Estimated by a model fitted to DFT

| compound | method | remark | separation work [J/m^2] |
|---|---|---|---|
| P213 CoSi(110) on Fm-3m Ni(100) | ML-r²SCAN+rVV10 | - | 4.17 |
| Pd7Se2(10-1) (P21/c) on CaWO4(001) (I41/a) | ML-r²SCAN+rVV10 | this method failed a lab check: work of separation | 0.69 |
| CoGe(110) (C2/m) on Ca(100) (Fm-3m) | ML-r²SCAN+rVV10 | - | 2.34 |
| Ti3B4(001) (Immm) on BaTiO3(110) (P4mm) | ML-r²SCAN+rVV10 | this method failed a lab check: work of separation | 2.06 |
| V3S(101) (I-42m) on Th(100) (Fm-3m) | ML-r²SCAN+rVV10 | - | 2.76 |
| NbSe3(001) (P21/m) on Rb2Te(110) (Fm-3m) | ML-r²SCAN+rVV10 | this method failed a lab check: work of separation | 0.38 |
| CuAu3(100) (Pm-3m) on Sr2Nb5O9(001) (P4/mmm) | ML-r²SCAN+rVV10 | - | 1.57 |
| CaSnO3(010) (Pnma) on RuS2(100) (Pa-3) | ML-r²SCAN+rVV10 | - | 1.26 |
| Pmmn Cu3Al(001) on P-3m1 Co2AlSi2(0001) | ML-r²SCAN+rVV10 | - | 2.64 |
| Pd3Sn(110) (Pm-3m) on Sc3InN(110) (Pm-3m) | ML-r²SCAN+rVV10 | - | 3.64 |
| MoSe2(0001) (P63/mmc) on Ca3GeO(110) (Imma) | ML-r²SCAN+rVV10 | - | 0.71 |
| CdSe(10-10) (P63mc) on KLaTe2(10-11) (R-3m) | ML-r²SCAN+rVV10 | - | 0.38 |
| Cmcm SrSn(111) on I41/a CaWO4(101) | ML-r²SCAN+rVV10 | this method failed a lab check: work of separation | 0.61 |
| PaIr3(111) (Pm-3m) on Ti2AlN(0001) (P63/mmc) | ML-r²SCAN+rVV10 | - | 5.82 |
| ZrTe2(0001) (P-3m1) on CrGeTe3(0001) (R-3) | ML-r²SCAN+rVV10 | this method failed a lab check: work of separation | 0.32 |
| P-6m2 WC(10-11) on Immm Sr2PdO3(001) | ML-r²SCAN+rVV10 | this method failed a lab check: work of separation | 1.69 |